ML estimates for possibly hypothetical materials:

[ML-r2SCAN] Sr2VCl6 (P21/c, #14): ΔEf = -2.44 eV per atom
[ML-r2SCAN with HSE06's shift] amorphous Ge14Te56Se30 (remark: a learned potential made the glass; this method failed a lab check): estimated Tauc band gap = 0.80 eV
[ML-r2SCAN] Ta2Pd3Se8 (Pbam): isotope-pure κph at T = 300 K, averaged over directions (BTE, r2SCAN) = 8.0 W/m·K
[ML-r2SCAN+rVV10] BaNpHgBP2F22 (Imm2): B0 = 20.7 GPa